Within ML-HSE, the (210) CsTlTe9 surface [No. 137] (from the bulk band edges) is found to have an IP of 4.7 eV.
Within ML-r²SCAN, the (10-1) Y2ZnPdO6 surface [No. 14] (from the bulk band edges) is found to have an IP of 6.0 eV.